Approximate values from a learned model for real and hypothetical materials.

crystal; space group; case; functional; remark; result
Be2B6O11; P1; (1-10) surface, from the bulk band edges; ML-DFT-r2SCAN; -; ionization energy 8.22 eV
La2Mn2O7; Fd-3m; O migration by the interstitial mechanism, path: the easiest; ML-r²SCAN+U on a learned potential's paths; -; activation barrier for hopping 1.14 eV
Fe3Co; No. 113; -; ML-DFT-r2SCAN; -; average linear thermal expansivity at T = 300 K 11.1 ppm/K
U3Cr4BC8; P6mm; -; ML-r²SCAN+rVV10; -; enthalpy of formation -0.23 eV per atom
a-HfO2 with a crystalline Ti3IrN4 metal gate, with 4.5 O/nm² at the interface; -; -; ML-DFT-r2SCAN; a learned potential made the glass; W_sep (unrelaxed) 4.49 J/m²
CaTeO4; No. 88; neutral vacant O site (Va_O), O-rich; ML-DFT-HSE06; -; E_form 1.43 eV
Sn on ZnO(10-10); -; -; ML-DFT-r2SCAN; -; areal energy density of the interface 0.75 J/m²
YMgF6; No. 148; -; ML-DFT-HSE06; -; high-frequency dielectric constant 2.20
Y4C5 (010) on a CaI2 (0001) substrate; -; -; ML-r²SCAN+rVV10; this method failed a lab check; ideal work of separation 0.37 J/m²
Au2Pd2Mg6Ho; No. 216; -; ML-DFT-r2SCAN; -; modulus of rigidity 29.1 GPa
Bi2IrO4I; No. 123; Sn atom occupying a Bi lattice site (Sn_Bi); ML-DFT-HSE06; further charges may be stable; ε(+/0) − Ev 0.44 eV
NiNb3N; No. 63; -; ML-DFT-r2SCAN; -; unscreened plasma frequency 3.13 eV